Estimates for ideal, clean interfaces

CsCl-type PrCd(100) deposited on orthorhombic Cs2S3(010) by surrogate r²SCAN+rVV10 (remark: this method failed a lab check: work of separation) → ideal work of separation (W_sep) 1.62 J/m²